{"formula": "InAlOSe2", "sg": "P4/nmm, No. 129", "xc": "ML-DFT (r2SCAN)", "m_e* along c [m_0]": 1.7}
{"formula": "Au5In4La", "sg": "P-1, No. 2", "xc": "ML-DFT (r2SCAN)", "electrical resistivity times electron mean free path (ρ·λ) for transport along the best axis [×10⁻¹⁶ Ω m²]": 15}